cubic Sc₆Cu₂₃ (Fm-3m, No. 225), (331)-oriented surface; ML-DFT (r2SCAN); work function Φ 3.95 eV
cubic Ac₂AgIn (Fm-3m, No. 225), (111)-oriented surface; ML-r2SCAN+rVV10; work function Φ 2.93 eV